ML-r2SCAN predicts that BaSb2CuO5 in Pnma has a mh of 5.8 mₑ.

ML-r2SCAN predicts that Si2P2H7 in P-1 has a κL (avg., isotopically pure, 300 K, r2SCAN-BTE) of 1.81 W/m·K.

ML-r2SCAN gives a (031) slab of PrMg3 in Pnma a work function of 3.41 eV.

ML-HSE06 gives La3Cd2SbPHO8 in R3 an estimated band gap of 2.85 eV.

ML-r2SCAN+rVV10 gives the (10-10) surface of TlScCl3 in P63/mmc a work function of 3.26 eV.

ML-r2SCAN gives CoIrGa2 in P4/mmm a shear modulus G of 82 GPa.

ML-r2SCAN with HSE06 band edges predicts that W2B/GaAs(110) (remark: this method failed a lab check) has a ΦBn of 0.43 eV.

ML-r2SCAN+U predicts that ordered Mg0.5Zn0.5S2O5 in Amm2 has an estimated band gap of 3.67 eV.

ML-r2SCAN predicts that a (0001) slab of Er2Si16Mo3Pt13 in R3m has a work function of 4.69 eV.

ML-r2SCAN predicts that KLa5S8 in C2/m has a mh of 2.34 mₑ.

ML-r2SCAN+rVV10 gives Li3GdI3Br3 in P1 a mh of 1.57 mₑ.

ML-HSE06 predicts that CuZnH in P-3m1 has an estimated band gap of 0.00 eV.